Machine-learning estimates for materials that may not exist (not simulated directly).

[ML-r2SCAN+U+rVV10] CoMnO3 (C2/m, no. 12), (001)-oriented surface: ionization energy = 5.58 eV
[ML-r2SCAN meta-GGA] Sr4Si4Te3SeO24 (P213, no. 198), (211)-oriented surface: ionization energy = 5.85 eV
[ML-r2SCAN meta-GGA] Ba3Sr9In4As4P8 (Pc), (101) surface: ionization energy = 3.17 eV
[ML-r2SCAN meta-GGA] CuTiO3 (I4/m), (110) surface: ionization energy = 6.50 eV